{"compound": "Immm V3B4(110) on P42/mnm GeO2(100)", "method": "ML-r2SCAN+rVV10 with HSE06 band edges", "remark": "this method failed a lab check", "electron barrier [eV]": 0.14}
{"compound": "Ti₅Al₂C₃(0001) (R3̄m) on BaAu₂O₄(100) (I4₁/a)", "method": "ML-r2SCAN+rVV10 with HSE06 band edges", "remark": "this method failed a lab check", "electron barrier [eV]": 1.30}
{"compound": "PtSb(101̄1) (P6₃/mmc) on ZnSb₂O₆(101) (P4₂/mnm)", "method": "ML-r2SCAN+rVV10 with HSE06 band edges", "remark": "this method failed a lab check", "electron barrier [eV]": 0.02}
{"compound": "Ta₃Al₂C(100) (P4₁32) on KI(100) (Fm3̄m)", "method": "ML-r2SCAN+rVV10 with HSE06 band edges", "remark": "this method failed a lab check", "electron barrier [eV]": 1.27}
{"compound": "Pm-3n Cr3Si(111) on P42/mnm ZnF2(110)", "method": "ML-r2SCAN+rVV10 with HSE06 band edges", "remark": "this method failed a lab check", "electron barrier [eV]": 1.27}
{"compound": "Fe(110) (Im3̄m) on GaTe(201̄) (C2/m)", "method": "ML-r2SCAN+rVV10 with HSE06 band edges", "remark": "this method failed a lab check", "electron barrier [eV]": 0.88}
{"compound": "P63/mmc Co(10-11) on R-3m CdCl2(0001)", "method": "ML-r2SCAN+rVV10 with HSE06 band edges", "remark": "this method failed a lab check", "electron barrier [eV]": 0.30}
{"compound": "As(0001) (R3̄m) on BaTiO₃(100) (Amm2)", "method": "ML-r2SCAN+rVV10 with HSE06 band edges", "remark": "this method failed a lab check", "electron barrier [eV]": 0.89}
{"compound": "Fm-3m Ni(110) on F-43m AlP(110)", "method": "ML-r2SCAN+rVV10 with HSE06 band edges", "remark": "this method failed a lab check", "electron barrier [eV]": 0.82}
{"compound": "Co₂Si(100) (Pnma) on Cu₂HgSiSe₄(010) (Pmn2₁)", "method": "ML-r2SCAN+rVV10 with HSE06 band edges", "remark": "this method failed a lab check", "electron barrier [eV]": 0.27}
{"compound": "Mo₂N(001) (I4₁/amd) on ZnAs₂(100) (P2₁/c)", "method": "ML-r2SCAN+rVV10 with HSE06 band edges", "remark": "this method failed a lab check", "electron barrier [eV]": 0.50}
{"compound": "CoGa₃(001) (P4₂/mnm) on GeAsSe(001) (Pnna)", "method": "ML-r2SCAN+rVV10 with HSE06 band edges", "remark": "this method failed a lab check", "electron barrier [eV]": 1.00}
{"compound": "Fm-3m Al(110) on R-3m KSmS2(0001), fit 2", "method": "ML-r2SCAN+rVV10 with HSE06 band edges", "remark": "this method failed a lab check; 4f levels left out", "electron barrier [eV]": 2.80}
{"compound": "CoAl(110) (Pm3̄m) on YN(100) (Fm3̄m)", "method": "ML-r2SCAN+rVV10 with HSE06 band edges", "remark": "this method failed a lab check", "electron barrier [eV]": 0.01}
{"compound": "P-62m TaN(10-11) on Pnma LaYO3(110), fit 3", "method": "ML-r2SCAN+rVV10 with HSE06 band edges", "remark": "this method failed a lab check", "electron barrier [eV]": 2.63}
{"compound": "Pm-3m YMg(100) on P212121 BaGeO3(001)", "method": "ML-r2SCAN+rVV10 with HSE06 band edges", "remark": "this method failed a lab check", "electron barrier [eV]": 0.15}
{"compound": "NbN(101̄0) (P6̄m2) on RbTmS₂(0001) (R3̄m)", "method": "ML-r2SCAN+rVV10 with HSE06 band edges", "remark": "this method failed a lab check; 4f levels left out", "electron barrier [eV]": 3.05}
{"compound": "Nb₂Se(100) (C2/m) on TiS₃(001) (P2₁/m)", "method": "ML-r2SCAN+rVV10 with HSE06 band edges", "remark": "this method failed a lab check", "electron barrier [eV]": 0.22}
{"compound": "P42/nmc Nb4O5(201) on I-42d MgGeP2(110)", "method": "ML-r2SCAN+rVV10 with HSE06 band edges", "remark": "this method failed a lab check", "electron barrier [eV]": 0.94}
{"compound": "In(101) (I4/mmm) on Pr₂O₂S(011̄1) (P3̄m1)", "method": "ML-r2SCAN+rVV10 with HSE06 band edges", "remark": "this method failed a lab check; 4f levels left out", "electron barrier [eV]": 1.21}
{"compound": "TmMg(100) (Pm3̄m) on PbS(100) (Fm3̄m)", "method": "ML-r2SCAN+rVV10 with HSE06 band edges", "remark": "this method failed a lab check; 4f levels left out", "electron barrier [eV]": 0.12}
{"compound": "NdCd(100) (Pm3̄m) on NdScO₃(100) (Pnma)", "method": "ML-r2SCAN+rVV10 with HSE06 band edges", "remark": "this method failed a lab check; 4f levels left out", "electron barrier [eV]": 1.46}
{"compound": "Fd-3m LuIr2(111) on R-3m NaYS2(0001)", "method": "ML-r2SCAN+rVV10 with HSE06 band edges", "remark": "this method failed a lab check", "electron barrier [eV]": 0.28}
{"compound": "Ta₂Si(112) (I4/mcm) on HfGeTe₄(010) (Cmc2₁)", "method": "ML-r2SCAN+rVV10 with HSE06 band edges", "remark": "this method failed a lab check", "electron barrier [eV]": 0.33}